## Ga₃V₉Zr₅Sb₃ [P2/m]
ML-r²SCAN results
bulk/shear modulus ratio: 1.8

## Fr3In9Co4F20 [Pcca]
ML-r2SCAN+U+rVV10 results
bulk/shear modulus ratio: 2.0

## Sb₅Ti₂Ni₆ [P422]
ML-r²SCAN results
bulk/shear modulus ratio: 2.5

## CuBaF₅ [P-1]
ML-r²SCAN results
bulk/shear modulus ratio: 2.2

## Bi₂Co₄BaGe₄ [I-42m]
ML-r²SCAN results
bulk/shear modulus ratio: 1.7

## Ni2PbSiO6 [R3]
ML-r2SCAN+U results
bulk/shear modulus ratio: 2.1

## Cu₈Hf₇Ca₁₄Ge₇N₈ [Cm]
ML-r²SCAN results
bulk/shear modulus ratio: 1.5

## SiRhPdGa [I-4m2]
ML-r²SCAN results
bulk/shear modulus ratio: 3.1